orthorhombic Sr3Ga6B12As8 (P21212)
functional: ML-DFT-r2SCAN
electronic permittivity: 11.0